These calculated values have been blurred a little, so none is exact.

The approximate DFT-r2SCAN number for the shift of the band offsets (AlAs less GaAs) of Sc substituting for Al or Ga at the AlAs/GaAs(001) interface (at a coverage of 0.78 × 10¹⁴ atoms cm⁻²) is about 0.0 eV.
The approximate r2SCAN+rVV10 with HSE06 band edges number for the conduction offset (film less substrate) of the monoclinic AlGa3N4(010) [wurtzite (11-20)]/orthorhombic LaInO3(110) interface is about 0.8 eV.
Note on the (Be_Ga–Zn_Ga) defect complex in wurtzite GaN (No. 186): binding energy (positive if they attract) (Be_Ga(0) + Zn_Ga(-1) → Be_Ga–Zn_Ga(-1)) with approximate DFT-r2SCAN is -0.09 eV.
In the case of Bi substituting for As or P at the In0.5Al0.5As/InP(001) interface (at a coverage of 1.43 × 10¹⁴ atoms cm⁻²), the shift of the band offsets (In0.5Al0.5As less InP) from approximate DFT-HSE06 is -0.02 eV.
Approximate DFT-HSE06 transition level below conduction band (+1/0) for the (N_O–H_i) defect complex in periclase (MgO): about 5.7 eV.
Density functional theory with approximate DFT-HSE06 puts the transition level below conduction band (0/-1) for the (V_Ge–O_i) defect complex in diamond-cubic Ge (No. 227) at 0.7 eV.
As for the (N_O–Y_Hf) defect complex in HfO2 (No. 29) (remark: N_O–Y_Hf(+4) has rearranged away from the named sites; N_O–Y_Hf(+4) may not be converged), the transition level above valence band (+4/+2) with approximate PBE0 comes out at 1.37 eV.
What does approximate DFT-r2SCAN give for the segregation energy (from the interior of Si0.5Ge0.5) of O in an interfacial interstitial site of the Si0.5Ge0.5/Si(111) heterostructure (at a coverage of 0.65 × 10¹⁴ atoms cm⁻²) (remark: the alloy is an ordered stand-in)? about -0.01 eV.
